# Approximate values from a learned model (not first-principles results)

When amorphous B₅Co₇₈Ta₁₇ is calculated with ML-r²SCAN (remark: a learned potential made the glass), the formation energy per atom is 0.06 eV atom⁻¹.

We ran ML-HSE on Ba₄Ca₄Ru₃N₈ in P1̄, no. 2 and found that its predicted band gap is 0.19 eV.

We ran ML-r²SCAN+U on Mn₇VIr₇Ru₂Rh₇O₄₈ in P4̄3m, no. 215 and found that its bulk modulus is 211 GPa.

We ran ML-r²SCAN+rVV10 on CeHf₂N₄ in Cmcm, no. 63 and found that its bulk modulus is 226 GPa.

When NbWAl₆ in P4/mmm, no. 123 is calculated with ML-r²SCAN, the shear modulus of elasticity is 110 GPa.

When LaNi3 on O-terminated diamond(110) is calculated with ML-r²SCAN with HSE06 band edges (remark: this method failed a lab check), the Schottky barrier to the conduction band is 3.49 eV.

When CuSc on Al₂O₃, with 2 interfacial O atoms per nm² is calculated with ML-r²SCAN (remark: a learned potential made the glass), the W_sep (unrelaxed) is 3.62 J/m².

We ran ML-HSE on SnIr2O7 in P21/c and found that its predicted band gap is 0.28 eV.

When a GaN/Mg₀.₁₈₇₅Zn₀.₈₁₂₅O heterostructure, pseudomorphic on GaN(0001) is calculated with ML-HSE06 + spin-orbit coupling (remark: this method failed a lab check), the VBM of GaN relative to Mg₀.₁₈₇₅Zn₀.₈₁₂₅O is 0.06 eV.

We ran ML-r²SCAN on a (110)-oriented surface of manganous oxide (MnO) in F4̄3m, no. 216 and found that its VBM depth below vacuum is 4.22 eV.

When a film of R3̄c LaCuO₃(101̄4) on P4₂/mnm TiO₂(100) is calculated with ML-r²SCAN+rVV10 (remark: this method failed a lab check), the ideal work of separation is 1.89 J/m².

We ran ML-r²SCAN+rVV10 on TbSb₃O₆(112) surface in I4̄2m, no. 121 and found that its surface formation energy is 0.53 J/m².

We ran ML-r²SCAN+rVV10 on Ca(111) in contact with ZrO2-ended BaZrO₃(001) (remark: this method failed a lab check) and found that its ideal work of separation is 1.27 J/m².

When interstitial Zn in Zn2TeS in I-42d (in the growth that favours it most) is calculated with ML-r²SCAN+rVV10 with HSE06 band edges (remark: further charges may be stable), the defect formation energy at mid-gap is 2.33 eV.

We ran ML-r²SCAN+rVV10 on amorphous B₅₉N₃₈O₃ (ρ = 2.788 g/cm³) (remark: a learned potential made the glass) and found that its formation energy per atom is -0.74 eV atom⁻¹.

When TbLu₃Cr₄Ag₈ in Pmm2, no. 25 is calculated with ML-r²SCAN, the bulk modulus is 86 GPa.